cubic InAs(110) on top of rhombohedral RbPrSe2(10-11) by ML-r²SCAN+rVV10 with HSE06 band edges (remark: 4f levels left out) => valence offset (film less substrate) 0.91 eV
amorphous Sc–Si–Y–O–N (16.4 at.% Sc, 12 at.% Si, 11.6 at.% Y, 48.7 at.% O and 11.4 at.% N) by an ML model of a learned potential => density 3.98 g/cm³
trigonal TlTa(PO4)2(0001) slab (space group P-3m1, #164) by ML-RPBE => adsorption energy of N by RPBE 3.17 eV
cubic Li4Cu3(PO4)3Br (space group P-43n, #218) by ML-r2SCAN => mean electron effective mass 20.6 electron masses